Task: estimate the ML-DFT-r2SCAN result for Cl solute in hcp Co at 450 K.
Answer: free energy of solute segregation to grain boundaries -1.1 eV

Q: What does ML-DFT-r2SCAN give for monoclinic Ca4SrP8 in #12?
A: The shear modulus G is 39 GPa.